Surrogate-model predictions

Ba2Nb5O9(001) [P4/mmm] on a tungsten mononitride (10-10) [P-6m2] substrate by ML-estimated r2SCAN+rVV10 -> separation work 2.62 J/m2
niobium arsenide (001) [I41md] on a Zr9S2(001) [I41/amd] substrate by ML-estimated r2SCAN+rVV10 -> separation work 4.25 J/m2
R-3m AgScO2(11-20) on P42/mnm ZnF2(101) by ML-estimated r2SCAN+rVV10 -> separation work 1.22 J/m2
Ba2PCl(01-12) [R-3m] on a copper(I) bromide (111)A [F-43m] substrate by ML-estimated r2SCAN+rVV10 -> separation work 0.49 J/m2
SrMg(100) [Pm-3m] on a scandium trialuminide (111) [Pm-3m] substrate by ML-estimated r2SCAN+rVV10 -> separation work 1.58 J/m2
osmium(10-11) [P63/mmc] on a lanthanum bismuthide (100) [Fm-3m] substrate by ML-estimated r2SCAN+rVV10 -> separation work 2.6 J/m2
calcium(110) [Fm-3m] on a dicobalt boride (101) [I4/mcm] substrate by ML-estimated r2SCAN+rVV10 -> separation work 2.75 J/m2
iridium(111) on top of MnP-structured platinum silicide (111) by ML-estimated r2SCAN+rVV10 (remark: this method has passed no lab check, and failed one on pairs that react) -> ideal work of separation (W_sep) 3.63 J/m2
LaCd(110) [Pm-3m] on a Ho2O2Se(0001) [P-3m1] substrate by ML-estimated r2SCAN+rVV10 (remark: this method failed a lab check: work of separation) -> separation work 1.47 J/m2
tungsten(100) [Im-3m] on a scandium monosilicide (111) [Cmcm] substrate by ML-estimated r2SCAN+rVV10 -> separation work 4.13 J/m2
Zr3AlN(010) [Cmcm] on a thallium chloride (110) [Pm-3m] substrate by ML-estimated r2SCAN+rVV10 (remark: this method failed a lab check: work of separation) -> separation work 1.7 J/m2
palladium monotelluride (10-10) [P63/mmc] on a Sr3GeO(100) [Pnma] substrate by ML-estimated r2SCAN+rVV10 (remark: this method failed a lab check: work of separation) -> separation work 1.52 J/m2
VNi3(001) [I4/mmm] on a RuGa2(010) [Fddd] substrate by ML-estimated r2SCAN+rVV10 (remark: this method failed a lab check: work of separation) -> separation work 3.98 J/m2
Ir2Si(001) [Pnma] on a calcium fluoride (110) [Fm-3m] substrate by ML-estimated r2SCAN+rVV10 (remark: this method failed a lab check: work of separation) -> separation work 0.91 J/m2
I-42d AgAlS2(101) on R-3m NaYS2(10-14) by ML-estimated r2SCAN+rVV10 -> separation work 0.56 J/m2
trinickel silicide (100) [Pm-3m] on a calcium(111) [Fm-3m] substrate by ML-estimated r2SCAN+rVV10 -> separation work 2.87 J/m2
Cmcm FeAl6(100) on Pnma TiSi(110) by ML-estimated r2SCAN+rVV10 -> separation work 2.4 J/m2
Fm-3m Ag(110) on Fm-3m PbS(100) by ML-estimated r2SCAN+rVV10 (remark: this method failed a lab check: work of separation) -> separation work 1.11 J/m2
ditungsten carbide (101) [Pbcn] on a lead(111) [Fm-3m] substrate by ML-estimated r2SCAN+rVV10 -> separation work 2.6 J/m2
dysprosium(0001) [P63/mmc] on a Pt2Si3(0001) [P63/mmc] substrate by ML-estimated r2SCAN+rVV10 -> separation work 3.61 J/m2
cobalt disilicide (111) [Fm-3m] on a HoMg(110) [Pm-3m] substrate by ML-estimated r2SCAN+rVV10 -> separation work 3.08 J/m2
dititanium nitride (110) [P42/mnm] on a calcium bromide (100) [Pnnm] substrate by ML-estimated r2SCAN+rVV10 (remark: this method failed a lab check: work of separation) -> separation work 0.83 J/m2
zinc sulfide (110) [F-43m] on a sodium lutetium sulfide (0001) [R-3m] substrate by ML-estimated r2SCAN+rVV10 -> separation work 0.26 J/m2
AgMg(110) on NbB(111) (CrB structure) by ML-estimated r2SCAN+rVV10 (remark: this method has passed no lab check, and failed one on pairs that react) -> ideal work of separation (W_sep) 2.62 J/m2